Machine-learning estimates, not calculations

Sn diffusing interstitially in zinc-blende aluminium arsenide [#216] (2+ charge state) was studied in surrogate r2SCAN meta-GGA, where its migration barrier equals 1.57 eV. Cr diffusing interstitially in 3C-carborundum [#216] (2+ charge state) was studied in estimated r2SCAN meta-GGA, where its migration barrier equals 3.34 eV.